Estimated by a model fitted to DFT

formula & space group & case & method & remark & result \\
\hline
monoclinic HfO2 & - & vanadium interstitial next to a Hf-site vacancy & ML-HSE06 & shallow levels aren't counted & transition level ε(−/2−) measured from the VBM 3.59 eV \\
2H-MoS2 & P63/mmc & Ti_Mo-Zn_Mo pair & ML-predicted HSE06 & shallow levels aren't counted & -1/-2 charge-state transition energy above the VBM 0.66 eV \\
4H-SiC & - & first-neighbour pair formed by Mg substituting for C and an interstitial Mn atom & ML-HSE06 & shallow levels aren't counted & (+1/0) level measured from the valence band maximum 1.44 eV \\
beta-Ga2O3 & C2/m & nearest-neighbor pair of zinc in place of one gallium atom and a P_Ga substitution & ML-HSE06 & shallow levels aren't counted & location of ε(+2/+1) above the valence band edge 0.39 eV \\
corundum (Al2O3) & - & nearest-neighbor pair of a sodium interstitial and gallium in place of one aluminum atom & surrogate HSE06 & shallow levels aren't counted & +1/-1 ionization level above the VBM 6.71 eV \\
bixbyite In2O3 & - & boron replacing an indium atom next to substitutional magnesium on the indium sublattice & ML-estimated HSE06 & shallow levels aren't counted & +2/+1 charge-state transition energy above the VBM 0.33 eV \\
zinc-blende InP & F-43m & Ga occupying one P site and Ga occupying one P site on neighbouring sites & ML-HSE06 & shallow levels aren't counted & transition level above valence band (-1/-2) 1.12 eV \\
h-BN & P63/mmc & complex of selenium substituting for nitrogen and tungsten on the boron site & ML-predicted HSE06 & shallow levels aren't counted & +2/+1 charge-state transition energy above the VBM 2.31 eV \\
silicon & - & one Mn atom in an interstitial position immediately neighbouring the O_i defect & ML-HSE06 & shallow levels aren't counted & +2/+1 level relative to the VBM 0.2 eV \\
low quartz (SiO2) & - & As on Si's site next to interstitial K & ML-estimated HSE06 & shallow levels aren't counted & ε(0/-2) above the valence band maximum 7.1 eV \\
wurtzite AlN & - & nearest-neighbour configuration of one Sr atom in place of a host Al atom and Sn at a site normally held by Al & estimated HSE06 & shallow levels aren't counted & 0/-2 level relative to the VBM 4.86 eV \\
zinc-blende GaAs & F-43m & Te_As-Cr_i pair & ML-predicted HSE06 & shallow levels aren't counted & position of the +2/+1 level above the VBM 0.57 eV \\